According to ML-r²SCAN+rVV10, the interface between Ta(110) and MoB2(10−14) (remark: this method failed a lab check) has a work of separation (WoS) of 4.85 J m⁻².
According to ML-r²SCAN+rVV10, the interface between Fe(110) and NaTaO3(120) (remark: this method failed a lab check) has a work of separation (WoS) of 1.42 J m⁻².
According to ML-r²SCAN+rVV10, the interface between Cu3Au(111) and TiSi(210) (remark: this method failed a lab check) has a work of separation (WoS) of 2.78 J m⁻².
According to ML-r²SCAN+rVV10, the interface between Re(0001) and KBr(001) (remark: this method failed a lab check) has a work of separation (WoS) of 0.47 J m⁻².
According to ML-r²SCAN+rVV10, the interface between Cu(111) and AlF3(10−10) (remark: this method failed a lab check) has a work of separation (WoS) of 0.23 J m⁻².
At the ML-r²SCAN+rVV10 level, the interface between Au(111) and YTaO4(−111) (remark: this method failed a lab check) shows a work of separation (WoS) of 0.59 J m⁻².
According to ML-r²SCAN+rVV10, the interface between RuAl(110) and VSi-terminated V3Si(001) (remark: this method failed a lab check) has a work of separation (WoS) of 4.56 J m⁻².
At the ML-r²SCAN+rVV10 level, the interface between Pd(001) and Ni2B(101) (remark: this method failed a lab check) shows a work of separation (WoS) of 4.10 J m⁻².
At the ML-r²SCAN+rVV10 level, the interface between K(110) and Si-terminated CoSi(111) (remark: this method failed a lab check) shows a work of separation (WoS) of 1.38 J m⁻².
According to ML-r²SCAN+rVV10, the interface between Au(001) and LiF(001) (remark: this method failed a lab check) has a work of separation (WoS) of 0.40 J m⁻².
At the ML-r²SCAN+rVV10 level, the interface between Pd(111) and MgF2(101) (remark: this method failed a lab check) shows a work of separation (WoS) of 0.59 J m⁻².
At the ML-r²SCAN+rVV10 level, the interface between Re(0001) and Ti2N(101) (remark: this method failed a lab check) shows a work of separation (WoS) of 3.71 J m⁻².
According to ML-r²SCAN+rVV10, the interface between CuAu(101) and corundum-type Al2O3(01−12) (remark: this method failed a lab check) has a work of separation (WoS) of 1.00 J m⁻².
According to ML-r²SCAN+rVV10, the interface between Zn(0001) and RhSi(110) (remark: this method failed a lab check) has a work of separation (WoS) of 1.70 J m⁻².
According to ML-r²SCAN+rVV10, the interface between CuZn(110) and NiGe(111) (remark: this method failed a lab check) has a work of separation (WoS) of 2.47 J m⁻².
At the ML-r²SCAN+rVV10 level, the interface between Zr(0001) and brookite-type TiO2(001) (remark: this method failed a lab check) shows a work of separation (WoS) of 3.06 J m⁻².
At the ML-r²SCAN+rVV10 level, Rh(001) on BiOCl(001) (matlockite structure) (remark: this method failed a lab check) shows a work of separation (WoS) of 0.76 J m⁻².
At the ML-r²SCAN+rVV10 level, the interface between Al3Sc(111) and WSi2(110) (remark: this method failed a lab check) shows a work of separation (WoS) of 3.03 J m⁻².
According to ML-r²SCAN+rVV10, the interface between TiN(001) and PdSi(011) (remark: this method failed a lab check) has a work of separation (WoS) of 1.56 J m⁻².
At the ML-r²SCAN+rVV10 level, the interface between Pd(001) and C54-type TiSi2(001) (remark: this method failed a lab check) shows a work of separation (WoS) of 4.78 J m⁻².
At the ML-r²SCAN+rVV10 level, the interface between Ba(110) and C49-type TiSi2(111) (remark: this method failed a lab check) shows a work of separation (WoS) of 1.77 J m⁻².
At the ML-r²SCAN+rVV10 level, Cu(111) on Ti2N(101) (anti-rutile structure) (remark: this method failed a lab check) shows a work of separation (WoS) of 2.82 J m⁻².
At the ML-r²SCAN+rVV10 level, the interface between Ir(001) and NiSi(111) (remark: this method failed a lab check) shows a work of separation (WoS) of 4.88 J m⁻².
At the ML-r²SCAN+rVV10 level, Ni(111) on Ti-ended Ti2AlN(0001) (211 MAX structure) (remark: this method failed a lab check) shows a work of separation (WoS) of 5.62 J m⁻².